Machine-learning estimates, not calculations

{"compound": "alpha-quartz SiO2", "space_group": "P3221, #154", "system": "(Ge_Si + Li_Si) complex", "method": "ML-estimated HSE06 hybrid DFT", "binding energy (positive if they attract) (Ge_Si(0) + Li_Si(-1) → Ge_Si–Li_Si(-1)) [eV]": 0.49}
{"compound": "wurtzite GaN", "space_group": "P63mc", "system": "Nb on Ga's site next to P on Ga's site", "method": "ML-HSE06 hybrid DFT", "remark": "shallow levels aren't counted", "transition level above valence band (+1/0) [eV]": 2.86}
{"compound": "zinc-blende GaAs", "space_group": "F-43m", "system": "Ti on Ga's site next to interstitial H", "method": "estimated HSE06 hybrid DFT", "remark": "shallow levels aren't counted", "transition level above valence band (0/-1) [eV]": 1.25}
{"compound": "monoclinic HfO2", "space_group": "P21/c, #14", "system": "(Be_Hf + V_O) complex", "method": "ML-estimated HSE06 hybrid DFT", "remark": "shallow levels aren't counted", "transition level above valence band (-1/-2) [eV]": 5.04}
{"compound": "AlAs", "space_group": "F-43m", "system": "Zr migration by the interstitial mechanism, zinc-blende, charge +4", "method": "ML-estimated r2SCAN meta-GGA", "migration barrier [eV]": 2.14}
{"compound": "2H-WSe2", "space_group": "P63/mmc, #194", "system": "(Al_W + Fe_W) complex", "method": "ML-HSE06 hybrid DFT", "remark": "shallow levels aren't counted", "transition level below conduction band (-2/-3) [eV]": 0.38}
{"compound": "tetragonal SrTiO3", "space_group": "I4/mcm", "system": "Hf on Ti's site next to Ni on Ti's site", "method": "ML-estimated HSE06 hybrid DFT", "binding energy (positive if they attract) (Hf_Ti(0) + Ni_Ti(0) + h⁺ → Hf_Ti–Ni_Ti(+1)) [eV]": 0.11}
{"compound": "hexagonal La2O3", "space_group": "P-3m1", "system": "Al on La's site next to Li on La's site", "method": "estimated HSE06 hybrid DFT", "remark": "shallow levels aren't counted", "transition level above valence band (+1/0) [eV]": 0.79}
{"compound": "cassiterite (SnO2)", "system": "(C_O + Sr_Sn) complex", "method": "ML-HSE06 hybrid DFT", "remark": "shallow levels aren't counted", "transition level above valence band (+4/+2) [eV]": 1.57}
{"compound": "bulk 2H-WS2", "system": "Sb interstitial migration, neutral", "method": "ML-r2SCAN meta-GGA", "migration barrier [eV]": 0.95}
{"compound": "zinc-blende BN", "system": "Au interstitial migration, -1 charge state", "method": "estimated r2SCAN meta-GGA", "migration barrier [eV]": 2.39}
{"compound": "LiTaO3", "space_group": "R3c", "system": "I migration by the interstitial mechanism, rhombohedral, charge -1", "method": "estimated r2SCAN meta-GGA", "migration barrier [eV]": 1.21}
{"compound": "θ-Al2O3", "space_group": "C2/m", "system": "K on Al's site next to interstitial N", "method": "ML-estimated HSE06 hybrid DFT", "remark": "shallow levels aren't counted", "transition level above valence band (+3/+2) [eV]": 0.1}
{"compound": "hexagonal GeO2", "system": "(Ti_Ge + Mn_i) complex", "method": "surrogate HSE06 hybrid DFT", "binding energy (positive if they attract) (Fermi level at the host's own trapped hole's level) [eV]": 0.02}
{"compound": "beta-Si3N4", "system": "(Ti_Si + Y_Si) complex", "method": "ML-estimated HSE06 hybrid DFT", "remark": "shallow levels aren't counted", "transition level above valence band (0/-1) [eV]": 0.92}
{"compound": "C", "space_group": "Fd-3m", "system": "Zn on C's site next to interstitial F", "method": "ML-predicted HSE06 hybrid DFT", "binding energy (positive if they attract) (between neutral defects) [eV]": 3.44}
{"compound": "In2O3", "space_group": "Ia-3", "system": "C migration by the interstitial mechanism, bixbyite, charge 0", "method": "ML-HSE06 hybrid DFT", "migration barrier [eV]": 2.07}
{"compound": "cubic Sc2O3", "system": "(As_O + Mg_Sc) complex", "method": "estimated HSE06 hybrid DFT", "remark": "shallow levels aren't counted", "transition level below conduction band (+4/+2) [eV]": 3.92}
{"compound": "bromellite (BeO)", "system": "(As_Be + Cu_i) complex", "method": "estimated HSE06 hybrid DFT", "remark": "shallow levels aren't counted", "transition level above valence band (-1/-2) [eV]": 7.51}
{"compound": "4H-SiC", "system": "(Cl_C + N_i) complex", "method": "surrogate HSE06 hybrid DFT", "remark": "shallow levels aren't counted", "transition level above valence band (-1/-2) [eV]": 3.13}
{"compound": "Ge", "system": "substitutional Al impurity next to interstitial vanadium", "method": "ML-estimated HSE06 hybrid DFT", "binding energy (positive if they attract) (Al_Ge(-1) + vanadium_i(+2) → Al_Ge–vanadium_i(+1)) [eV]": 0.85}
{"compound": "ordered Hf0.5Zr0.5O2", "space_group": "Pc, #7", "system": "(N_O + Re_Hf) complex, alloy in an ordered configuration", "method": "ML-predicted HSE06 hybrid DFT", "binding energy (positive if they attract) (N_O(-1) + Re_Hf(-2) → N_O–Re_Hf(-3)) [eV]": -0.13}
{"compound": "Nb", "system": "N interstitial migration", "method": "estimated r2SCAN meta-GGA", "migration barrier [eV]": 1.13}
{"compound": "ZrSiO4", "space_group": "I41/amd", "system": "Br migration by the interstitial mechanism, zircon-type, charge -1", "method": "ML-estimated HSE06 hybrid DFT", "migration barrier [eV]": 0.14}
{"compound": "monoclinic Ga2O3", "system": "(As_O + Na_Ga) complex", "method": "surrogate HSE06 hybrid DFT", "binding energy (positive if they attract) (As_O(+3) + Na_Ga(-2) → As_O–Na_Ga(+1)) [eV]": 3.19}
{"compound": "CuAu-I ordered InGaAs2", "space_group": "P-4m2", "system": "B on In's site next to interstitial K, an ordered alloy", "method": "ML-HSE06 hybrid DFT", "binding energy (positive if they attract) (Fermi level at the valence band's top) [eV]": 0.04}
{"compound": "monoclinic ZrO2", "space_group": "P21/c, #14", "system": "(Se_O + Li_i) complex", "method": "ML-estimated HSE06 hybrid DFT", "binding energy (positive if they attract) (Se_O(+2) + Li_i(+1) → Se_O–Li_i(+3)) [eV]": -0.05}
{"compound": "diamond cubic Si", "space_group": "Fd-3m", "system": "Al on Si's site next to O on Si's site", "method": "ML-estimated HSE06 hybrid DFT", "remark": "shallow levels aren't counted", "transition level above valence band (+1/0) [eV]": 0.61}
{"compound": "zinc-blende ZnSe", "space_group": "F-43m", "system": "Ca on Zn's site next to Ga on Zn's site", "method": "ML-estimated HSE06 hybrid DFT", "binding energy (positive if they attract) (between neutral defects) [eV]": 0.12}
{"compound": "ceria (CeO2)", "space_group": "Fm-3m, #225", "system": "(La_Ce + Ti_Ce) complex", "method": "estimated HSE06 hybrid DFT", "binding energy (positive if they attract) (La_Ce(-1) + Ti_Ce(-1) → La_Ce–Ti_Ce(-2)) [eV]": 0.17}
{"compound": "ZnO", "system": "(Be_Zn + Si_Zn) complex", "method": "surrogate HSE06 hybrid DFT", "binding energy (positive if they attract) (Fermi level at the conduction band's bottom) [eV]": 0.03}
{"compound": "zircon-type HfSiO4", "system": "(V_O + Co_i) complex", "method": "estimated HSE06 hybrid DFT", "remark": "shallow levels aren't counted", "transition level above valence band (+1/0) [eV]": 5.13}